Learned estimates of DFT results for possibly hypothetical materials (not calculations).

RuAl(110) on Ta2C(01−12) (anti-CdI2 structure) | ML-r²SCAN+rVV10 (remark: this method failed a lab check) | work of adhesion Wad (at most 2γ_metal): 4.0 J m⁻²
Rh(001) in contact with LaB₆(111) | ML-r²SCAN+rVV10 (remark: this method failed a lab check) | work of adhesion Wad (at most 2γ_metal): 3.6 J m⁻²
Ir(001) in contact with ZnO(112̄0) | ML-r²SCAN+rVV10 (remark: this method failed a lab check) | work of adhesion Wad (at most 2γ_metal): 2.0 J m⁻²
Sn(100) in contact with Ti-terminated Ti₂SC(0001) | ML-r²SCAN+rVV10 (remark: this method failed a lab check) | work of adhesion Wad (at most 2γ_metal): 1.2 J m⁻²